Estimated by a model fitted to DFT

estimated r2SCAN+rVV10 run on Mg(0001)/KBr(110) (rock salt type) interface (remark: this method failed a lab check: a work of adhesion's change between two substrates) finished: work of separation = 0.26 J/m²
estimated r2SCAN+rVV10 run on hexagonal Ti3Se4(10-10)/rhombohedral PtCoO2(11-20) interface finished: work of separation = 2.09 J/m²